Predictions of a model fitted to DFT for known or invented materials.

Task: estimate the ML-r²SCAN+U result for the sodium nickel fluoride Na6NiF8 (space group P-1).
Answer: hole mass 28.5 m_e

Q: What does ML-r2SCAN give for paired Ag-on-Zn and Zn-on-Ag antisites in silver zinc tin telluride Ag2ZnSnTe4 (space group I-42m) (charge: 0)?
A: The energy to exchange two nearby atoms is 0.06 eV.

Q: What does ML-r²SCAN+U give for CuBe4O4F (space group P-3m1)?
A: The mean electron effective mass is 0.79 electron masses.

Task: estimate the ML-HSE06 with spin-orbit coupling where it matters, over all directions result for Y2MnV4P2Se10 (space group Pnma).
Answer: mean electron effective mass 2.36 electron masses

Task: estimate the ML-r²SCAN+rVV10 result for a (110) slab of KLiCuTaS4 (space group Ama2).
Answer: ionization potential 4.98 eV

Task: estimate the ML-r2SCAN result for the titanium nickel oxide TiNi9O2 (space group P4/mmm).
Answer: bulk modulus 207 GPa

Task: estimate the ML-r2SCAN result for glassy As-Se-Pb (27 at.% Se and 18 at.% Pb, balance As) (remark: a learned potential made the glass).
Answer: static dielectric constant 21.9

Q: What does ML-HSE06 give for a (01-12) slab of CaSn4(PSe4)6 (space group R-3) (from the bulk band edges)?
A: The ionization potential is 6.31 eV.

Q: What does ML-HSE06 give for the cesium silver fluoride CsAgF6 (space group P2_1)?
A: The electronic permittivity is 2.58.

Task: estimate the ML-r2SCAN result for the actinium nickel silicide Ac2NiSi (space group Amm2).
Answer: resistivity at 300 K 109 μΩ cm

Q: What does ML-r²SCAN+rVV10 give for the potassium cadmium telluride K2CdTe2 (space group Ibam) (at 300 K)?
A: The isotopically pure lattice thermal conductivity is 0.79 W/(m K).

Q: What does ML-r2SCAN give for the lead bismuth oxide Pb3Bi4O9 (space group R3c)?
A: The formation energy is -1.20 eV per atom.